Learned estimates of DFT results for real and hypothetical materials.

[ML-r²SCAN+rVV10] Cs2LiRuBr6 (P-3m1): formation energy per atom = -1.39 eV/atom
[ML-r²SCAN+rVV10 with HSE06 band edges] trigonal Te (10-10) on a cubic GaAs (110) substrate: valence band offset of Te with respect to GaAs = 0.31 eV
[ML-r²SCAN+rVV10] Rb3Mg3Cd4Sb5As6 (P4/nmm): direction-averaged phonon thermal conductivity of the isotopically pure crystal at 300 K from the Boltzmann transport equation with r2SCAN = 1.08 W/(m·K)
[ML-r²SCAN] amorphous Ge–Te–Se (65 at.% Ge, 4 at.% Te and 31 at.% Se) (remark: a learned potential made the glass): static relative permittivity = 22.7
[ML-r²SCAN on a learned potential's paths] GaSn3Y5 (P63/mcm, no. 193), Y vacancy (V_Y) diffusion, path: the easiest: diffusion energy barrier = 1.06 eV
[ML-r²SCAN+rVV10] amorphous Ta0.55Al0.24Hf0.21Ox (remark: a learned potential made the glass): density = 7.22 g/cm³
[ML-r²SCAN+rVV10 with HSE06 band edges] TiAl(101) on MgF2(101) (rutile structure): ΦBn = 2.67 eV
[ML-r²SCAN+rVV10] GdCr3C (P63): direction-averaged coefficient of linear thermal expansion (CLTE) at 300 K = 8.4 ×10⁻⁶ K⁻¹